Estimated by a model fitted to DFT

Within ML-estimated HSE06, a nearest-neighbor pair of an O atom at an interstitial site and As on the Si site in β-Si3N4 is found to have a neutral-state association energy of 2.45 eV.
A complex of S at an O site and an extra, interstitial Li atom in monoclinic ZrO2 was studied in ML-HSE06, where its binding energy (positive if they attract) (S_O(+4) + Li_i(+1) → S_O–Li_i(+5)) equals -0.32 eV.
Within ML-predicted HSE06, one Hf atom in place of a host Mo atom next to an extra Ni atom between lattice sites in 2H-MoS2 (P63/mmc) is found to have a pair binding energy for a Fermi level at mid-gap of 1.11 eV.
Within ML-HSE06, Bi on C's site next to interstitial Si in 4H-SiC is found to have a binding energy (positive if they attract) (Bi_C(+1) + Si_i(+2) → Bi_C–Si_i(+3)) of -0.71 eV.
Germanium at a gallium site next to a Na_i interstitial in zinc-blende GaAs (F-43m) was studied in estimated HSE06, where its association energy for Ge_Ga(+1) + Na_i(+1) + 2 e⁻ → Ge_Ga–Na_i(0) equals -0.03 eV.
P on the Al site paired with Y on the Al site in wurtzite AlN (P63mc) was studied in ML-estimated HSE06, where its binding energy (positive if they attract) (between neutral defects) equals 0.57 eV.
An interstitial Fe atom directly beside substitutional Ni on the Ga site in β-Ga2O3 was studied in estimated HSE06, where its binding energy (positive if they attract) (Ni_Ga(-1) + Fe_i(0) → Ni_Ga–Fe_i(-1)) equals 0.34 eV.
Within surrogate HSE06, Na substituting for Hf paired with a single C atom replacing Hf at nearest-neighbour distance in baddeleyite-type HfO2 is found to have a neutral-state association energy of 1.86 eV.
Within ML-HSE06, the nearest-neighbour configuration of a single Zr atom replacing Ga and substitutional In on the Ga site in zinc-blende GaP (F-43m) is found to have a binding energy associated with In_Ga(0) + Zr_Ga(0) → In_Ga–Zr_Ga(0) of 0.06 eV.
Within ML-estimated HSE06, a single F interstitial adjacent to Cd on the Ge sublattice in diamond-cubic Ge (Fd-3m) is found to have a binding energy when E_F lies at the conduction band's bottom of -0.39 eV.
Within ML-estimated HSE06, Ga on Si's site next to Y on Si's site in alpha-quartz SiO2 (P3221) is found to have a binding energy for Ga_Si(0) + Y_Si(0) → Ga_Si–Y_Si(0) of 1.19 eV.
Cl on N's site next to Si on Ga's site in wurtzite GaN was studied in ML-predicted HSE06, where its binding energy (positive if they attract) (Fermi level at the conduction band's bottom) equals 0.13 eV.